Output of a DFT surrogate for materials that may not exist.

[ML-r2SCAN+rVV10 with HSE06 band edges] Zn (0001)/SnO2-ended BaSnO3 (001) (cubic perovskite structure) stack: electron barrier = -0.11 eV
[ML-r²SCAN] orthorhombic SrCu3Si (Imma, orthorhombic): formation energy = -0.20 eV per atom
[ML-r²SCAN] Y2CuO3 (R-3m): shear modulus = 40.7 GPa
[ML-r²SCAN] hexagonal InAs (P6_3mc, hexagonal), neutral arsenic monovacancy (V(As)), μ_As at the As-rich limit: formation energy = 2.70 eV
[ML-r²SCAN] monoclinic C9H14BrNO (Cc, monoclinic), (42-1) surface plane: ionization potential = 5.48 eV
[ML-r2SCAN+rVV10] a-Ga10Sb22Te28Se40 (at.%) (remark: a learned potential made the glass): Young's modulus = 21.7 GPa
[ML-r2SCAN+rVV10] trigonal La8Ge3Te4Pb (P3, trigonal): estimated band gap = 0.00 eV
[ML-r²SCAN] amorphous Ni43Pb24Ta17Ti16 alloy (at.%) (remark: a learned potential made the glass): density = 10.73 g/cm³
[ML-r2SCAN+rVV10] hexagonal NaNb4GaC4 (P6_3/mmc, hexagonal): bulk modulus = 163 GPa
[ML-DD-RSH-CAM with spin-orbit coupling] monoclinic ordered FrTa0.5Nb0.5OF4 (C2, monoclinic): estimated band gap = 9.50 eV
[ML-r²SCAN] tetragonal In (I4_1/amd, tetragonal), silicon dissolved at low concentration: heat of solution from its element = 1.18 eV
[ML-r2SCAN+rVV10] cubic Zr4Zn2N (Fd-3m, cubic), (111) surface plane: work function = 3.95 eV
[ML-r2SCAN with HSE06 band edges] ZrSiO4 (I41/amd), Al on Zr's site (remark: further charges may be stable): transition level above valence band (0/-1) = 1.25 eV
[ML-r²SCAN] orthorhombic Sr2TaO3N (Cmcm, orthorhombic): shear modulus = 80 GPa
[ML-r2SCAN+rVV10 with HSE06 band edges] Pt3Te4 (0001) (R-3m) deposited on ZrMo2O8 (001) (C2/c), lattice match 2 (remark: this method failed a lab check): electron barrier = 0.46 eV
[ML-r²SCAN] Ag (Fm-3m), dilute Ga solute: heat of solution from its element = -0.03 eV